| Crystal | Symmetry | Functional | Phonon contribution to the Helmholtz free energy (T = 100 K) [meV atom⁻¹] |
|---|---|---|---|
| tetragonal Zn7Hg5S12 | #82 | ML-r²SCAN | 27.2 |
| trigonal GaPO4 | #152 | ML-r²SCAN | 92.6 |
| tetragonal Ga3La2 | #141 | ML-r²SCAN | 13.5 |
| monoclinic Ti2Ca3Sr6O6F8 | #12 | ML-r²SCAN | 43.0 |
| trigonal Sn2MnSr3O9 | #164 | ML-r²SCAN+U | 57.0 |
| monoclinic Hf15Ni5Ag6As20Rh9 | #12 | ML-r²SCAN | 22.6 |
| Li4ZnFeGe2S8 | Amm2 | ML-r²SCAN | 42.4 |
| cubic Re2Nd2O7 | #227 | ML-r²SCAN | 60.1 |